These notes report only estimates from a machine-learned model of what the named methods would give, not calculations or measurements. Some random noise has been added.

When a vacant site bordered by four Mg in substitutional positions in Ge (Fd-3m) with an interstitial W atom attached (remark: all defects neutral) is treated with ML-predicted HSE06, the stepwise interstitial binding energy is 2.2 eV.
The ML-predicted r2SCAN data give the dopant segregation energy (best interface site relative to the semiconductor interior, negative if the interface is preferred) for Fe at an interstitial site sitting between the Sn film and the Ge(001) surface (remark: an idealized interface) as -1.87 eV.
Property: relaxed work of adhesion; system: Mo-ended A15-type Mo3Si(110) covered first with N at an areal density of 7.9 nm^-2 and then with TiN(001) (remark: this method has passed no lab check, and failed one on pairs that react); ML-predicted r2SCAN+rVV10 value: 2.1 J/m².
The table lists the ML-predicted HSE06 pair dissociation energy (energy needed to split the neutral pair into isolated neutral defects) for hexagonal La2O3 in which the O monovacancy has captured one Al atom in an interstitial position as 1.3 eV.
The ML-predicted r2SCAN bulk-to-interface transfer energy (dopant energy at the best interface site minus that in the semiconductor) for interstitial O at the interface of Ir2Si (Co2Si type) on Si(110) (remark: an idealized interface) is about -1.2 eV.
Method: ML-predicted HSE06; property: binding energy (drop in energy from two distant neutral defects to one neutral pair); structure: the N-on-Ge substitution paired with In substituting for Ge at nearest-neighbour distance in Ge (Fd-3m); value: about 1.8 eV.
The ML-predicted HSE06 prediction for the pairing energy (isolated neutral defects minus neutral pair, positive if bound) of a complex of an extra Ag atom between lattice sites and a vacancy left by a missing O atom at nearest-neighbour separation in bixbyite Y2O3 is about 2.89 eV.
Density functional theory with ML-predicted r2SCAN puts the best-site segregation energy (interface minus semiconductor interior) for a single Pd interstitial at the junction of SrGe and Si(110) (remark: an idealized interface) at -1.60 eV.
Property: neutral-pair binding energy; system: HfSiO4 containing a single W atom replacing Si and H occupying one O site as nearest neighbours; ML-predicted HSE06 value: 0.83 eV.
ML-predicted r2SCAN segregation energy per dopant atom for N at an interstitial site at the interface between Sc and Ge(111) (remark: an idealized interface): -4.4 eV.
The defect binding energy (pair and separate parts all uncharged, positive means bound) obtained with ML-predicted HSE06 for Ga occupying one Sn site next to the F-on-O substitution in SnO (P4/nmm) is 1.18 eV.
Note on the Cu interstitial and an empty O lattice site in adjacent positions in the Hf0.5Zr0.5O2 in hafnia's polar orthorhombic form, with Hf and Zr in alternate (001) planes lattice (remark: all defects neutral): defect-defect binding energy with ML-predicted HSE06 is 1.7 eV.
The predicted work of separation after relaxation for the Rh(001)/HfO2(001) (tetragonal zirconia structure) junction incorporating Mg at an areal density of 7.9 nm^-2 (remark: this method failed a lab check: a work of adhesion's change between two substrates), using ML-predicted r2SCAN+rVV10, is 2.0 J/m2.
The work of adhesion (energy per area to part the interface into relaxed surfaces, leaving the impurity where the energy is lower) obtained with ML-predicted r2SCAN for Au(111) on wolframite-type MgWO4(010) with F at 0.70 monolayer coverage trapped beneath the film (remark: not checked against measurements) is about 0.8 J/m2.
ML-predicted HSE06 neutral complex binding energy for H substituting for O and substitutional Na on the Hf site on neighbouring sites in HfO2 (Pca21): 2.5 eV.
